ML-r²SCAN predicts that a dilute Sc impurity in bcc Cr has a solution energy relative to the elemental solute of 1.5 eV.